Machine-learning estimates for known or invented materials (not simulated directly):

SrBa3Te4 (space group I-42m); ML-r2SCAN+rVV10; hole mass: 0.9 m_e
C5H7AgO2 (space group P21/c); ML-r2SCAN+rVV10; hole mass: 4 m_e
Cs2AgNiO4 (space group Amm2); ML-r2SCAN meta-GGA; hole mass: 5 m_e
bismuth niobate (BiNbO4) (space group C2/c); an ML model of a calculation of effective masses (r2SCAN on HSE06's structure, without spin-orbit coupling); mean hole mass: 1.1 mₑ
BaCoIO6 (space group P312); ML-r2SCAN meta-GGA; hole mass: 13 m_e
InGa2AlO6 (space group C2/c); ML-r2SCAN meta-GGA; hole mass: 2.6 m_e
gold(III) oxide (Au2O3) (space group Cmcm); ML-r2SCAN+U; hole mass: 1.9 m_e
BiTa3(AsO4)6 (space group R3); ML-r2SCAN meta-GGA; hole mass: 13 m_e
Sb2TeO8 (space group C2/m); ML-r2SCAN meta-GGA; hole mass: 5 m_e
Mg3P8H6Pb3O29 (space group P-1); ML-r2SCAN meta-GGA; hole mass: 7 m_e
Ba8Ti3Ta4O24 (space group P-3m1); ML-r2SCAN meta-GGA; hole mass: 3.1 m_e
Pb5Ga6O14 (space group Cmc21); ML-r2SCAN meta-GGA; hole mass: 6 m_e
CdZnCo2F8 (space group Cmmm); ML-r2SCAN+U; hole mass: 16 m_e
Ge9H18SbN (space group P63/m); ML-r2SCAN+rVV10; hole mass: 1.9 m_e
NbFe3O4F6 (space group I-4m2); ML-r2SCAN+U; hole mass: 2.1 m_e
LuSc2V9O27 (space group Cc); ML-r2SCAN+U; hole mass: 13 m_e